Surrogate-model predictions (not calculations):

We ran ML-DD-RSH-CAM on substitutional cobalt on the zinc site in orthorhombic ZnUO3F2 in Cmcm (remark: further charges may be stable) and found that its charge-state transition level (+1/0) referenced to the VBM is 2.81 eV. We ran ML-DFT (r2SCAN) on AsO<sub>6</sub>P<sub>2</sub> in P-1, triclinic and found that its shear modulus is 19.9 GPa. We ran ML-r2SCAN+rVV10 with HSE06 band edges on a Mo<sub>3</sub>Ga(100) [Pm-3n]/BP(100) [F-43m] Schottky contact (remark: this method failed a lab check) and found that its Schottky barrier height for electrons is 1.13 eV. We ran ML-RPBE on the BaMoN<sub>2</sub>O(110) surface in C222<sub>1</sub>, orthorhombic and found that its C adsorption energy (RPBE) is 3.39 eV. We ran ML-DD-RSH-CAM with spin-orbit coupling on InPSeZn in I2<sub>1</sub>2<sub>1</sub>2<sub>1</sub>, orthorhombic and found that its estimated bandgap energy is 1.87 eV. When Cu with Sn in solid solution (450 K) is calculated with ML-DFT (r2SCAN), the Gibbs free energy of grain boundary segregation is -0.63 eV. We ran ML-DFT (r2SCAN) on TaZnZr<sub>2</sub> in P4/mmm, tetragonal and found that its unscreened plasma frequency is 4.70 eV. We ran an ML model of the study of a defect (r2SCAN+rVV10, against HSE06's band edges, with one trapped carrier's self-interaction removed) on phosphorus-site silicon (SiP) in N<sub>8</sub>P<sub>4</sub>PbSn in Pc, monoclinic (remark: further charges may be stable) and found that its energy of formation of the defect with the Fermi energy at the gap centre, in the growth limit that favours it is 0.60 eV. We ran ML-DFT (r2SCAN) on the AlIr<sub>2</sub>Tc(111) surface in Fm-3m, cubic and found that its E<sub>vac</sub> − E<sub>F</sub> is 4.90 eV. We ran ML-DFT (r2SCAN) on Fe2B7 in Pbam and found that its ρ(300 K) is 68 uOhm cm. When monoclinic Cs3Al3OSe4S in P21/c, #14 is calculated with ML-DFT (r2SCAN), the electron effective mass is 0.36 mₑ. We ran ML-GW (G0W0@r2SCAN) on C<sub>11</sub>H<sub>11</sub>F<sub>3</sub>O<sub>4</sub> in C2, monoclinic and found that its estimated bandgap energy is 7.08 eV. We ran ML-DFT (r2SCAN) on Co–Ti–B metallic glass (50 at.% Co, 37 at.% Ti and 13 at.% B) (remark: a learned potential made the glass; the modulus is about 15% above a fully relaxed glass's) and found that its E is 152 GPa. We ran ML-r2SCAN+rVV10 with HSE06 band edges on P63/mmc Tc(10-11) on Pm-3m K3AuO(100) (remark: this method failed a lab check) and found that its Schottky barrier height for electrons is 0.16 eV. We ran ML-r2SCAN+U on AsFeO<sub>3</sub> in P2<sub>1</sub>/m, monoclinic and found that its shear modulus is 27.0 GPa. When Ba<sub>6</sub>Nb<sub>2</sub>Ni<sub>2</sub>O<sub>15</sub>Zr in Fd-3m, cubic is calculated with ML-hybrid DFT (HSE06) (remark: without LO-TO splitting), the highest phonon wavenumber at q = 0 (without LO–TO splitting) is 805 cm^-1.